Estimates for ideal, clean interfaces

Task: estimate the estimated r2SCAN+rVV10 result for cubic TiRu(100) on a rhombohedral Ni₃S₂(21-31) substrate.
Answer: work of separation 3.8 J/m²

Q: What does estimated r2SCAN+rVV10 give for Al(111) on MoB2(01−12) (rhombohedral MoB2 structure) (remark: this method has passed no lab check, and failed one on pairs that react)?
A: The work of separation is 3 J/m².